Machine-learning estimates, not calculations

formula	space group	system	theory	remark	result
ordered Hf0.5Zr0.5O2	Pc, #7	complex formed by a C interstitial defect and an In dopant on a Hf site, ordered arrangement of the alloy atoms	estimated HSE06	-	binding energy (positive if they attract) (In_Hf(-1) + C_i(-2) + 2 e⁻ → In_Hf–C_i(-5)) 0.12 eV
alpha-quartz silicon dioxide	P3221, #154	complex formed by a Si vacancy and a Fe dopant on a Si site	ML-predicted HSE06	shallow levels aren't counted	transition level above valence band (+1/0) 1.1 eV
monoclinic zirconium oxide	-	complex formed by a Si dopant on an O site and an Ag dopant on a Zr site	estimated HSE06	-	binding energy (positive if they attract) (Ag_Zr(-3) + Si_O(+2) → Ag_Zr–Si_O(-1)) 2.89 eV
zinc-blende ZnS	F-43m	As on S's site next to La on Zn's site	surrogate HSE06	shallow levels aren't counted	transition level above valence band (+2/+1) 0.12 eV
α-aluminium oxide	R-3c, #167	complex formed by a W dopant on an Al site and an As dopant on an Al site	ML-HSE06	shallow levels aren't counted	transition level above valence band (+3/+2) 3 eV
β-gallia	C2/m, #12	complex formed by a Mo dopant on a Ga site and a Ca dopant on a Ga site	surrogate HSE06	-	binding energy (positive if they attract) (Ca_Ga(-1) + Mo_Ga(+1) → Ca_Ga–Mo_Ga(0)) 0.53 eV
In2O3	Ia-3	Fe migration by the interstitial mechanism, bixbyite, charge +1	surrogate r²SCAN	-	migration barrier 0.62 eV
monoclinic HfO2	P21/c	Si on Hf's site next to interstitial Li	surrogate HSE06	-	binding energy (positive if they attract) (Si_Hf(0) + Li_i(+1) → Si_Hf–Li_i(+1)) 0.9 eV
aluminum nitride	-	complex formed by a Mg dopant on an Al site and a La dopant on an Al site	ML-estimated HSE06	shallow levels aren't counted	transition level above valence band (+1/0) 0.48 eV
zinc(II) selenide	-	complex formed by a N interstitial defect and an As dopant on a Se site	ML-HSE06	-	binding energy (positive if they attract) (As_Se(0) + N_i(+1) → As_Se–N_i(+1)) 1.23 eV
zinc-blende Si0.5Ge0.5	F-43m, #216	complex formed by a N interstitial defect and an Ag dopant on a Si site, ordered arrangement of the alloy atoms	ML-estimated HSE06	shallow levels aren't counted	transition level above valence band (-1/-2) 0.9 eV
3C-silicon carbide	F-43m, #216	complex formed by a Nb dopant on a C site and an Al dopant on a Si site	ML-HSE06	-	binding energy (positive if they attract) (Fermi level at the valence band's top) 1.26 eV